Estimates for ideal, clean interfaces

According to ML-estimated r2SCAN+rVV10, Ru(0001) [P6_3/mmc] covered by Ta2Se(001) [P4/nmm] has a W_sep of 1.6 J m⁻².